{"formula": "Ag4ZnZr8Mg3", "sg": "I4/mmm, No. 139", "xc": "ML-r2SCAN", "cohesive energy [eV/atom]": 4.05}
{"formula": "Ta2H7C7IO3", "sg": "P21/c, No. 14", "xc": "ML-r2SCAN+rVV10", "cohesive energy [eV/atom]": 5.50}
{"formula": "PaAgI6", "sg": "C2/m, No. 12", "xc": "ML-r2SCAN+rVV10", "cohesive energy [eV/atom]": 3.16}
{"formula": "W3Lu2O12", "sg": "C2/c, No. 15", "xc": "ML-r2SCAN", "cohesive energy [eV/atom]": 6.78}
{"formula": "ZrMn6Co3Ag3Sb7Pt5", "sg": "R3m", "xc": "ML-r2SCAN", "cohesive energy [eV/atom]": 4.14}
{"formula": "V15AlTi2Sc2N21", "sg": "C2/m, No. 12", "xc": "ML-r2SCAN", "cohesive energy [eV/atom]": 6.11}
{"formula": "Bi5Ca4Ba3Rb", "sg": "P1, No. 1", "xc": "ML-r2SCAN+rVV10", "cohesive energy [eV/atom]": 3.28}
{"formula": "YRbBr4", "sg": "C2/c, No. 15", "xc": "ML-r2SCAN+rVV10", "cohesive energy [eV/atom]": 3.94}
{"formula": "SnCd2Cs3F9", "sg": "P-3m1, No. 164", "xc": "ML-r2SCAN", "cohesive energy [eV/atom]": 3.70}
{"formula": "Cu2CdAs2", "sg": "R3m, No. 160", "xc": "ML-r2SCAN+rVV10", "cohesive energy [eV/atom]": 3.12}
{"formula": "Ni21Sc3MgP7", "sg": "I4/mmm, No. 139", "xc": "ML-r2SCAN", "cohesive energy [eV/atom]": 4.84}
{"formula": "ordered Zr0.25Hf0.75N", "sg": "I4/mmm, No. 139", "xc": "ML-r2SCAN+rVV10", "cohesive energy [eV/atom]": 7.65}
{"formula": "Au2La3Ca", "sg": "C2/m, No. 12", "xc": "ML-r2SCAN", "cohesive energy [eV/atom]": 4.08}
{"formula": "La8PtTa6MoO32", "sg": "P1", "xc": "ML-r2SCAN", "cohesive energy [eV/atom]": 7.01}
{"formula": "Ti3Sc2Ca3P4N4", "sg": "I-42m, No. 121", "xc": "ML-r2SCAN", "cohesive energy [eV/atom]": 5.39}
{"formula": "C12H10I3N2As", "sg": "P-1", "xc": "ML-r2SCAN+rVV10", "cohesive energy [eV/atom]": 4.80}